Surrogate-model predictions

When a vacancy on the Mg sublattice and a single As atom replacing Mg side by side in rock-salt MgO is calculated with ML-HSE06, the binding energy (attraction positive) for As_Mg(+1) + v_Mg(-2) → As_Mg–v_Mg(-1) is 1.19 eV. We ran ML-predicted HSE06 on Y on Mo's site next to interstitial Cu in 2H-MoS2 and found that its binding energy (positive if they attract) (Fermi level at the valence band's top) is 0.66 eV. When the 1NN complex of the Zn_Ga substitutional defect with Na occupying one Ga site in wurtzite GaN is calculated with ML-HSE06, the binding energy with the Fermi level at mid-gap is -0.61 eV. When a H_i interstitial beside Mn at a Hf site in o-HfO2 [Pca21] is calculated with ML-estimated HSE06, the reaction energy gain for Mn_Hf(+2) + H_i(+1) → Mn_Hf–H_i(+3) is -0.07 eV. When the Na interstitial with Ag on the B sublattice as its nearest neighbour in zinc-blende BAs is calculated with surrogate HSE06, the energy gain upon Ag_B(0) + Na_i(+1) → Ag_B–Na_i(+1) is 0.62 eV. We ran ML-estimated HSE06 on Li on the Ga sublattice next to Zn on the Ga sublattice in zinc-blende GaAs and found that its pair binding energy (Li_Ga(0) + Zn_Ga(-1) + h⁺ → Li_Ga–Zn_Ga(0)) is 0.22 eV. When an interstitial N atom as a nearest neighbour of Pt on the Si sublattice in 4H-SiC [P63mc] is calculated with surrogate HSE06, the binding energy of the 0 complex is 1.5 eV. When Ta on Zn's site next to interstitial Cl in wurtzite ZnO is calculated with ML-estimated HSE06, the pair binding energy for a Fermi level at mid-gap is -1.33 eV. When the V_O defect and a single Fe atom replacing Zr side by side in monoclinic ZrO2 [P21/c] is calculated with estimated HSE06, the binding energy of the pair in charge state -2 is 0.55 eV. We ran ML-estimated HSE06 on interstitial Mn beside a F interstitial in tetragonal SrTiO3 and found that its reaction energy gain for F_i(-1) + Mn_i(+4) → F_i–Mn_i(+3) is 0.43 eV. When Al in place of one O atom paired with interstitial Be in theta-Al2O3 [C2/m] is calculated with ML-predicted HSE06, the binding energy at E_F = the valence band's top is -2.72 eV. We ran ML-estimated HSE06 on carbon incorporated on the silicon sublattice next to an interstitial vanadium atom in α-quartz silicon dioxide and found that its pair binding energy (positive means attraction) for (C_Si-vanadium_i)^{••} from C_Si^{×} + vanadium_i^{••} is 1.26 eV.